Output of a DFT surrogate for known or invented materials:

ML-r2SCAN+rVV10 with HSE06 band edges gives R-3c ScBO3(10-11) on Fm-3m SrF2(111) a valence offset (film less substrate) of 2.22 eV.